{"formula": "Ba4Sb6O19", "sg": "I23", "case": "S on Sb's site", "xc": "ML-HSE", "remark": "further charges may be stable", "transition level above valence band (+1/0) [eV]": 1.23}
{"formula": "GeSi9", "sg": "I-4", "case": "P on Si's site", "xc": "ML-r2SCAN with HSE06 band edges", "remark": "further charges may be stable", "transition level above valence band (+1/0) [eV]": 1.08}
{"formula": "C8H14N6S2Zn", "sg": "P-1", "case": "hydrogen vacancy", "xc": "ML-HSE", "remark": "further charges may be stable", "transition level above valence band (+1/0) [eV]": 1.82}
{"formula": "Mo2O4(P2O7)", "sg": "Pnma", "case": "interstitial Li", "xc": "ML-r2SCAN with HSE06 band edges", "remark": "further charges may be stable", "transition level above valence band (+1/0) [eV]": 3.19}
{"formula": "PrTa2AlO8", "sg": "P4_2/m", "case": "praseodymium-on-tantalum antisite defect", "xc": "ML-DD-RSH-CAM", "remark": "further charges may be stable; 4f levels left out", "transition level above valence band (+1/0) [eV]": 1.71}
{"formula": "Ba2ZnHf2O7", "sg": "P-42_1m", "case": "substitutional aluminum impurity at the zinc site", "xc": "ML-HSE", "remark": "further charges may be stable", "transition level above valence band (+1/0) [eV]": 5.00}
{"formula": "MgCO3", "sg": "R-3c", "case": "interstitial beryllium atom", "xc": "ML-r2SCAN with HSE06 band edges", "remark": "further charges may be stable", "transition level above valence band (+1/0) [eV]": 4.56}
{"formula": "K2MgGeS4", "sg": "Pmn2_1", "case": "substitutional neodymium impurity at the magnesium site", "xc": "ML-HSE", "remark": "further charges may be stable; 4f levels left out", "transition level above valence band (+1/0) [eV]": 2.87}